# Surrogate-model predictions for possibly hypothetical materials

compound, space group, method, cohesive energy E_c [eV per atom]
Al5GaRu3Pt7, P3m1, ML-r2SCAN, 5.74
Sr3TeMoO7, Cc, ML-r2SCAN+rVV10, 5.35
La3Ga2Sn3, Cmcm, ML-r2SCAN, 4.17
Ti2MnVSb2, P2/m, ML-r2SCAN, 4.13
Ag2ZnSiTe4, I-42m, ML-r2SCAN, 2.80
KCaGa3Si5O16, P-1, ML-r2SCAN+rVV10, 5.94
In2Sn3Sb4Te12, R3m, ML-r2SCAN+rVV10, 2.92
CaAg2SiTe3Se, P1, ML-r2SCAN+rVV10, 3.48